Machine-learning estimates, not calculations

TaN (11-20) (P-62m) grown on delafossite PtCoO2 (01-12) was studied in ML-predicted r2SCAN+rVV10, where its work of separation equals 2.4 J/m^2.
Within ML-predicted r2SCAN+rVV10, cubic SrPd2 (110) grown on tetragonal MnIr (112) is found to have a work of separation of 3.5 J/m^2.
hexagonal Pt2Ge (10-10) grown on tetragonal Bi2O2Te (112) was studied in ML-predicted r2SCAN+rVV10 (remark: this method failed a lab check: work of separation), where its work of separation equals 1.5 J/m^2.
Within ML-predicted r2SCAN+rVV10, fcc Co (111) grown on α-Pa (101) is found to have a work of separation of 5.1 J/m^2.
I4/mmm In(110) on Pm-3m TmMg(100) was studied in ML-predicted r2SCAN+rVV10, where its work of separation equals 2.4 J/m^2.
Within ML-predicted r2SCAN+rVV10, rhombohedral MoS2 (0001) grown on monoclinic ZnSiO3 (100) is found to have a work of separation of 0.5 J/m^2.
Within ML-predicted r2SCAN+rVV10, tetragonal BaNb4O6 (100) grown on cubic CaS (100) (remark: this method failed a lab check: work of separation) is found to have a work of separation of 1.2 J/m^2.
Fm-3m Ir(111) on C2/m MgV2O6(001) was studied in ML-predicted r2SCAN+rVV10 (remark: this method failed a lab check: work of separation), where its work of separation equals 1.3 J/m^2.
Within ML-predicted r2SCAN+rVV10, hexagonal Hf (0001) grown on cubic SrTiO3 (110) (remark: this method failed a lab check: work of separation) is found to have a work of separation of 2.9 J/m^2.
fluorite-type NiSi2 (110) grown on hexagonal Ru (0001) was studied in ML-predicted r2SCAN+rVV10, where its work of separation equals 4.3 J/m^2.
Within ML-predicted r2SCAN+rVV10, rock-salt CdO (100) grown on cubic InSb (100) is found to have a work of separation of 0.8 J/m^2.
rock-salt NdSb (100) grown on cubic CoSi (111) was studied in ML-predicted r2SCAN+rVV10, where its work of separation equals 2.4 J/m^2.
Within ML-predicted r2SCAN+rVV10, P-3m1 SrMg2As2(0001) on P63/mmc Li3As(0001) is found to have a work of separation of 1.4 J/m^2.
Within ML-predicted r2SCAN+rVV10, cubic RbCaF3 (100) grown on tetragonal Cu2CdSiTe4 (001) is found to have a work of separation of 0.3 J/m^2.
Within ML-predicted r2SCAN+rVV10, rhombohedral HgIn (10-14) grown on monoclinic V2O5 (001) (remark: this method failed a lab check: work of separation) is found to have a work of separation of 1 J/m^2.
Within ML-predicted r2SCAN+rVV10, Pm-3m Sc3InN(100) on P4/mmm Ba2Nb5O9(001) is found to have a work of separation of 2 J/m^2.
P63/mmc Hf(10-10) on Cmcm Nb2B3(010) was studied in ML-predicted r2SCAN+rVV10, where its work of separation equals 4.4 J/m^2.
P6/mmm ScB2(10-11) on I-42d SiO2(001) was studied in ML-predicted r2SCAN+rVV10 (remark: this method failed a lab check: work of separation), where its work of separation equals 2.3 J/m^2.
tetragonal Ta5Si3 (110) grown on AlB2-type YSi2 (11-20) was studied in ML-predicted r2SCAN+rVV10, where its work of separation equals 3.4 J/m^2.
Within ML-predicted r2SCAN+rVV10, orthorhombic Ag2SiO3 (010) grown on perovskite GdScO3 (100) is found to have a work of separation of 1.5 J/m^2.
Within ML-predicted r2SCAN+rVV10, tetragonal Ba2PbO4 (112) grown on orthorhombic ScAlN2 (100) [wurtzite (11-20)] is found to have a work of separation of 2 J/m^2.
fcc Pt (111) grown on α-GaGeTe (0001) was studied in ML-predicted r2SCAN+rVV10 (remark: this method failed a lab check: work of separation), where its work of separation equals 1.1 J/m^2.
Within ML-predicted r2SCAN+rVV10, R-3m MoB2(10-11) on P63/mmc Lu(0001) is found to have a work of separation of 4.8 J/m^2.
Within ML-predicted r2SCAN+rVV10, Cmcm ZrTe5(021) on P213 RhSi(110) is found to have a work of separation of 1 J/m^2.